Surrogate-model predictions

At the ML-r²SCAN+rVV10 level, a Pt3Sn(111)/Nb2C(0001) stack (remark: this method has passed no lab check, and failed one on pairs that react) shows an ideal work of separation (W_sep) of 4.78 J m-2. According to ML-r²SCAN+rVV10, cubic CoAl(100) grown on orthorhombic GeSe(001) (remark: this method failed a lab check: work of separation) has a separation work of 3.27 J m-2. At the ML-r²SCAN+rVV10 level, rock-salt KH(100) grown on rhombohedral Sr3P2O8(0001) shows a separation work of 0.46 J m-2. At the ML-r²SCAN+rVV10 level, hexagonal CaAgAs(10-10) grown on rhombohedral CuGaO2(01-12) shows a separation work of 1.01 J m-2. At the ML-r²SCAN+rVV10 level, orthorhombic LaGaO3(001) grown on half-Heusler VFeSb(110) shows a separation work of 2.28 J m-2. According to ML-r²SCAN+rVV10, a Sr(001)/CaWO4(001) stack (remark: this method failed a lab check: a work of adhesion's change between two substrates) has an ideal work of separation (W_sep) of 0.96 J m-2. According to ML-r²SCAN+rVV10, antiperovskite Ti3AlC(100) grown on cubic LaMg2(100) has a separation work of 1.99 J m-2. At the ML-r²SCAN+rVV10 level, I4/mcm Ta5Si3(101) on Pnna BiNbO4(010) (remark: this method failed a lab check: work of separation) shows a separation work of 2.64 J m-2. According to ML-r²SCAN+rVV10, a Zn(0001)/ZrSiO4(100) stack (remark: this method failed a lab check: a work of adhesion's change between two substrates) has an ideal work of separation (W_sep) of 0.57 J m-2. At the ML-r²SCAN+rVV10 level, tetragonal AlGaAs2(001) [zincblende (100)] grown on cubic BaSnO3(110) shows a separation work of 1.11 J m-2. At the ML-r²SCAN+rVV10 level, cubic BaO(100) grown on hexagonal SrP(10-10) shows a separation work of 0.78 J m-2. According to ML-r²SCAN+rVV10, cubic YPd3(111) grown on cubic YZn(111) has a separation work of 2.74 J m-2. At the ML-r²SCAN+rVV10 level, orthorhombic SrSi6N8(010) grown on orthorhombic Sr2Si(010) shows a separation work of 1.71 J m-2. According to ML-r²SCAN+rVV10, orthorhombic SrHfO3(010) grown on rhombohedral RbHoO2(0001) has a separation work of 0.36 J m-2. At the ML-r²SCAN+rVV10 level, NaCl-type NdSb(100) grown on orthorhombic ZrPtGe(001) shows a separation work of 1.93 J m-2. According to ML-r²SCAN+rVV10, hexagonal NbSe2(0001) grown on TiSi2-type RuAl2(001) (remark: this method failed a lab check: work of separation) has a separation work of 1.28 J m-2. According to ML-r²SCAN+rVV10, Fd-3m ZrMo2(111) on Pm-3m Sc3InN(100) has a separation work of 3.34 J m-2. At the ML-r²SCAN+rVV10 level, P4/mmm MnIr(101) on Pm-3m RuAl(110) shows a separation work of 4.42 J m-2. According to ML-r²SCAN+rVV10, I41md NbP(001) on Pnnm RuSb2(010) (remark: this method failed a lab check: work of separation) has a separation work of 2.69 J m-2. At the ML-r²SCAN+rVV10 level, orthorhombic ScGe(010) grown on orthorhombic Ti9Se2(010) shows a separation work of 1.93 J m-2. At the ML-r²SCAN+rVV10 level, P63/mcm Hf5Al3N(0001) on Fm-3m Rh(100) shows a separation work of 5.53 J m-2. At the ML-r²SCAN+rVV10 level, hexagonal Ti2GaC(0001) grown on orthorhombic ScGe(111) shows a separation work of 3.35 J m-2. According to ML-r²SCAN+rVV10, hexagonal Ho(10-11) grown on hexagonal Tm(10-10) has a separation work of 2.22 J m-2. According to ML-r²SCAN+rVV10, cubic ZrMo2(110) grown on tetragonal MoSi2(101) has a separation work of 4.53 J m-2.